Estimated by a model fitted to DFT

YRh2(110) on HfSe3(001) / ML-predicted r²SCAN+rVV10 (remark: this method failed a lab check: work of separation) / work of separation: 2.06 J/m²
Ru(0001) on ScRh3(111) / ML-predicted r²SCAN+rVV10 / work of separation: 5.34 J/m²
YGe(001) on SrCuAs(0001) / ML-predicted r²SCAN+rVV10 (remark: this method failed a lab check: work of separation) / work of separation: 1.15 J/m²
TaGe2(0001) on cubic CdSe(111)A / ML-predicted r²SCAN+rVV10 (remark: this method failed a lab check: work of separation) / work of separation: 1.04 J/m²
Pm-3m VTc(110) on Fm-3m Th(111) / ML-predicted r²SCAN+rVV10 / work of separation: 3.68 J/m²
ThN(100) on MoSi2(001) / ML-predicted r²SCAN+rVV10 / work of separation: 2.58 J/m²
ThGe(100) on NiSb2(101) / ML-predicted r²SCAN+rVV10 / work of separation: 1.43 J/m²
YPo(100) on Nb4N5(100) / ML-predicted r²SCAN+rVV10 / work of separation: 2.28 J/m²
Tm(0001) on W5Si3(101) / ML-predicted r²SCAN+rVV10 / work of separation: 3.78 J/m²
LaCu2(10-11) on TaBO4(110) / ML-predicted r²SCAN+rVV10 (remark: this method failed a lab check: work of separation) / work of separation: 1.23 J/m²
TaIrTe4(001) on ScSi(010) / ML-predicted r²SCAN+rVV10 / work of separation: 1.07 J/m²
BaMoO3(110) on LaSn3(100) / ML-predicted r²SCAN+rVV10 / work of separation: 1.16 J/m²
BaAg5(10-10) on PdCoO2(01-12) / ML-predicted r²SCAN+rVV10 / work of separation: 1.81 J/m²
CuBSe2(101) on cubic ZrO2(110) / ML-predicted r²SCAN+rVV10 / work of separation: 1.08 J/m²
cubic CdS(110) on ZnAl2O4(110) / ML-predicted r²SCAN+rVV10 / work of separation: 0.99 J/m²
LaH2(111) on ScAl3C3(0001) / ML-predicted r²SCAN+rVV10 (remark: this method failed a lab check: work of separation) / work of separation: 1.46 J/m²
ScNiBi(110) on ZnCl2(010) / ML-predicted r²SCAN+rVV10 / work of separation: 1.2 J/m²
Ta2GaC(0001) on LaNi2(111) / ML-predicted r²SCAN+rVV10 / work of separation: 3.4 J/m²
LaInO3(110) on trigonal GeO2(10-10) / ML-predicted r²SCAN+rVV10 / work of separation: 2.11 J/m²
Er(10-11) on LaZn(110) / ML-predicted r²SCAN+rVV10 / work of separation: 2.05 J/m²
K2PtS2(001) on ferroelectric orthorhombic HfO2(100) / ML-predicted r²SCAN+rVV10 / work of separation: 0.42 J/m²
Ta(110)/Ti-terminated CaTiO3(010) interface / ML-predicted r²SCAN+rVV10 (remark: this method failed a lab check: a work of adhesion's change between two substrates) / work of separation: 2.65 J/m²
YB4(001) on Ni2Si(100) / ML-predicted r²SCAN+rVV10 / work of separation: 3.59 J/m²
Im-3m K(100) on P63/mmc Dy(10-10) / ML-predicted r²SCAN+rVV10 / work of separation: 0.59 J/m²
CuMnAs(001) on GdScO3(100) / ML-predicted r²SCAN+rVV10 (remark: this method failed a lab check: work of separation) / work of separation: 1.49 J/m²
P63/mmc PtSb(10-11) on I4/mmm Pt2Si(112) / ML-predicted r²SCAN+rVV10 / work of separation: 2.22 J/m²
Pd4Se(110) on TaB(111) / ML-predicted r²SCAN+rVV10 / work of separation: 4.67 J/m²
HfN(100) on LaH2(110) / ML-predicted r²SCAN+rVV10 / work of separation: 1.21 J/m²
CoSi2(111) on Cu3Au(110) / ML-predicted r²SCAN+rVV10 / work of separation: 2.82 J/m²
AgSbF6(110) on Rb2O(110) / ML-predicted r²SCAN+rVV10 / work of separation: 1.03 J/m²
Pm-3m CoAl(110) on P6/mmm La10Si8O3(10-10) / ML-predicted r²SCAN+rVV10 / work of separation: 2.51 J/m²
Ta(110) on Ta4N5(001) / ML-predicted r²SCAN+rVV10 / work of separation: 3.4 J/m²